{"formula": "Hg2Cs", "sg": "P63/mmc, No. 194", "xc": "ML-r2SCAN+rVV10", "predicted energy band gap [eV]": 0.00}
{"formula": "SrZr0.75Sn0.25O3/La0.5Bi0.5InO3 on LaIn0.25Y0.75O3(001)", "xc": "an ML model of a dielectric-dependent hybrid + SOC", "remark": "this method failed a lab check", "conduction band offset Ec(second layer) − Ec(first layer) [eV]": -1.08}
{"formula": "PbLi2O2", "sg": "I4/mmm, No. 139", "case": "V_Li^{0} center, Li-rich chemical potentials", "xc": "ML-DFT (r2SCAN)", "formation enthalpy [eV]": 3.96}
{"formula": "Rh2TlP4(101) slab", "sg": "I4/mmm, No. 139", "xc": "ML-DFT (r2SCAN)", "surface energy σ [J/m^2]": 0.54}
{"formula": "tetragonal BaTe2 (101) on orthorhombic K2S3 (100)", "xc": "ML-r2SCAN+rVV10", "remark": "this method failed a lab check", "ideal work of separation [J/m^2]": 0.56}
{"formula": "Hf2Ni contact to InP (001)", "xc": "ML-r2SCAN with HSE06 band edges", "remark": "this method failed a lab check", "electron injection barrier [eV]": 0.31}
{"formula": "tin hexaselenohypodiphosphate", "sg": "P21/c, No. 14", "case": "At_Se center, under the most favorable growth conditions for the defect", "xc": "ML-r2SCAN+rVV10 with HSE06 band edges", "remark": "further charges may be stable", "formation energy ΔEf with the Fermi level at the center of the bandgap [eV]": 1.47}
{"formula": "P6/mmm HfB2(11-20) on P42/mnm SnO2(100), fit 3", "xc": "ML-r2SCAN+rVV10 with HSE06 band edges", "remark": "this method failed a lab check", "electron injection barrier [eV]": -0.38}
{"formula": "Ta (110)/LaInO3 (100)", "xc": "ML-r2SCAN+rVV10", "remark": "this method failed a lab check", "ideal work of separation [J/m^2]": 3.28}
{"formula": "rhombohedral Bi (0001)/tetragonal NiSi3P4 (100) stack", "xc": "ML-r2SCAN+rVV10 with HSE06 band edges", "remark": "this method failed a lab check", "electron injection barrier [eV]": 0.54}
{"formula": "GeTeS glass (atomic ratio Ge:Te:S = 28:37:35)", "xc": "ML-hybrid DFT (HSE06)", "remark": "a learned potential made the glass", "predicted energy gap excluding band tails [eV]": 1.77}
{"formula": "amorphous Sc53Nb47 oxide", "xc": "ML-DFT (r2SCAN)", "remark": "a learned potential made the glass", "total dielectric constant (electronic + ionic)": 23.0}
{"formula": "Hg6Th5Te4Se10", "sg": "I4/mmm, No. 139", "xc": "ML-r2SCAN+rVV10", "compression modulus [GPa]": 45.1}
{"formula": "GaAs0.0625P0.375Sb0.5625/InAs0.6875P0.3125 on InP(110)", "xc": "ML-HSE06 + SOC", "remark": "this method failed a lab check", "conduction band offset Ec(second layer) − Ec(first layer) [eV]": -0.55}
{"formula": "Li4Be3P3O12I", "sg": "P-43n, No. 218", "xc": "ML-DFT (r2SCAN)", "hole eff. mass [mₑ]": 17.0}
{"formula": "PtI2BrCl", "sg": "Cmmm, No. 65", "xc": "ML-r2SCAN+rVV10", "hole eff. mass [mₑ]": 0.73}
{"formula": "strontium metasilicate", "sg": "C2/c, No. 15", "case": "La_Sr center, under the most favorable growth conditions for the defect", "xc": "ML-r2SCAN with HSE06 band edges", "remark": "further charges may be stable", "formation energy ΔEf with the Fermi level at the center of the bandgap [eV]": -1.08}
{"formula": "Sr19.5Si14.4Ta5.1O61 glass", "xc": "ML-r2SCAN+rVV10", "remark": "a learned potential made the glass", "energy of formation ΔEf [eV/atom]": -3.22}
{"formula": "Nb2Se on CdZnTe2(001)", "xc": "ML-r2SCAN with HSE06 band edges", "remark": "this method failed a lab check", "electron injection barrier [eV]": 0.75}
{"formula": "Ti12.7Si10Te6.3Ge4.3O66.7 glass", "xc": "ML-r2SCAN+rVV10", "remark": "a learned potential made the glass", "tensile modulus [GPa]": 65}
{"formula": "GeS glass (atomic ratio Ge:S = 18:82)", "xc": "ML-r2SCAN+D3", "remark": "a learned potential made the glass", "per-atom formation energy [eV/atom]": -0.11}
{"formula": "Pd2Si contact to AlSb (001)", "xc": "ML-DFT (r2SCAN)", "areal energy density of the interface [J/m^2]": 0.48}
{"formula": "aluminium", "sg": "P63/mmc, No. 194", "case": "dilute La solute", "xc": "ML-DFT (r2SCAN)", "impurity solution energy relative to its pure element [eV]": 0.24}
{"formula": "C2Ta6O19", "sg": "P63/mcm", "xc": "ML-DFT (r2SCAN)", "electron effective mass [mₑ]": 1.10}